Machine-learning estimates, not calculations

wurtzite GaN, silver in place of one gallium atom paired with a nitrogen atom at an interstitial site / surrogate HSE06 / pair binding energy for a Fermi level at the conduction band's bottom: -0.03 eV
In2O3, interstitial Co, q = +1, bixbyite / ML-estimated r2SCAN / migration barrier: 0.83 eV
bulk 2H-WSe2, Be on W's site next to interstitial Li / ML-estimated HSE06 (remark: shallow levels aren't counted) / transition level above valence band (0/-1): 0.13 eV
α-SnO, substitutional Al on the Sn sublattice next to P on the O site / surrogate HSE06 / binding energy associated with Al_Sn(+1) + P_O(-1) → Al_Sn–P_O(0): 0.63 eV